Surrogate-model predictions

Bismuth migration by the vacancy mechanism in SiC in P63mc (4H, on C's site, paired with a vacancy of C, charge +1) was studied in surrogate HSE06, where its long-range migration barrier equals 6.13 eV.
Interstitial Cr atoms in the +6 charge state in HfO2 (polar orthorhombic) was studied in surrogate HSE06, where its rate-limiting migration barrier equals 2.45 eV.